Surrogate-model predictions

Compound	Theory	Remark	Result
Pm-3m NbO(100) on Pm-3m ThRh3(111)	ML-r²SCAN+rVV10	-	work of separation per unit area 3.91 J/m2
ZrW<sub>2</sub>(110) covered by TiAl(110)	ML-r²SCAN+rVV10	-	work of separation per unit area 4.07 J/m2
CuPd(110) on Ta-ended TaN(10−11) (tungsten carbide structure)	ML-r²SCAN+rVV10	this method has passed no lab check, and failed one on pairs that react	interface separation energy 4.22 J/m2
GdAlO<sub>3</sub>(001) covered by LaRh<sub>2</sub>(110)	ML-r²SCAN+rVV10	this method failed a lab check: work of separation	work of separation per unit area 1.94 J/m2
R-3 MgTiO3(0001) on P-3m1 CaCd2As2(0001)	ML-r²SCAN+rVV10	-	work of separation per unit area 0.81 J/m2
Pm-3m Fe4N(110) on Cmcm Pd3Te2(010)	ML-r²SCAN+rVV10	-	work of separation per unit area 3.25 J/m2
Mo<sub>3</sub>Ge(100) covered by ScNi<sub>2</sub>(110)	ML-r²SCAN+rVV10	-	work of separation per unit area 4.38 J/m2
ReB<sub>2</sub>(10−10) with a Ce(001) overlayer	ML-r²SCAN+rVV10	this method has passed no lab check, and failed one on pairs that react	interface separation energy 4.09 J/m2
rhombohedral LaAlO<sub>3</sub>(0001) covered by ZnSiO<sub>3</sub>(100)	ML-r²SCAN+rVV10	-	work of separation per unit area 1.7 J/m2
Ag(100) covered by TaB(111)	ML-r²SCAN+rVV10	-	work of separation per unit area 2.76 J/m2
MgPdF<sub>6</sub>(0001) covered by Au(111)	ML-r²SCAN+rVV10	this method failed a lab check: work of separation	work of separation per unit area 0.95 J/m2
Ag(110) covered by Ga(001)	ML-r²SCAN+rVV10	-	work of separation per unit area 1.62 J/m2
PtSb(10-10) covered by HfMo<sub>2</sub>(100)	ML-r²SCAN+rVV10	-	work of separation per unit area 3.42 J/m2
Pt<sub>2</sub>Si(100) covered by Pd<sub>3</sub>Sn(100)	ML-r²SCAN+rVV10	-	work of separation per unit area 3.45 J/m2
PbCl<sub>2</sub>(001) covered by Ba<sub>2</sub>ZnBi<sub>2</sub>(010)	ML-r²SCAN+rVV10	-	work of separation per unit area 0.54 J/m2
Ti-ended Ti<sub>3</sub>AlC<sub>2</sub>(0001) with a Bi(0001) overlayer	ML-r²SCAN+rVV10	this method has passed no lab check, and failed one on pairs that react	interface separation energy 2.17 J/m2
Ca<sub>3</sub>PN(110) covered by Gd<sub>2</sub>BiO<sub>2</sub>(001)	ML-r²SCAN+rVV10	this method failed a lab check: work of separation	work of separation per unit area 1.63 J/m2
N-ended ε-TaN-structured TaN(11−21) with an Y(0001) overlayer	ML-r²SCAN+rVV10	this method has passed no lab check, and failed one on pairs that react	interface separation energy 3.8 J/m2
TaP(001) covered by cubic TaN(100)	ML-r²SCAN+rVV10	-	work of separation per unit area 3.4 J/m2
YAlO<sub>3</sub>(100) covered by Ti<sub>2</sub>GaC(0001)	ML-r²SCAN+rVV10	this method failed a lab check: work of separation	work of separation per unit area 2.72 J/m2
NaMgF<sub>3</sub>(001) covered by ZnAs(010)	ML-r²SCAN+rVV10	-	work of separation per unit area 0.47 J/m2
TiGa3(001)/cesium hexachloroplatinate (100) interface	ML-r²SCAN+rVV10	this method failed a lab check: work of separation	work of separation per unit area 0.29 J/m2
P-3m1 CaCd2Sb2(0001) on I-42d CaGeN2(110)	ML-r²SCAN+rVV10	-	work of separation per unit area 0.89 J/m2
Sm<sub>2</sub>O<sub>2</sub>S(0001) covered by Nb<sub>5</sub>Se<sub>4</sub>(100)	ML-r²SCAN+rVV10	this method failed a lab check: work of separation	work of separation per unit area 0.63 J/m2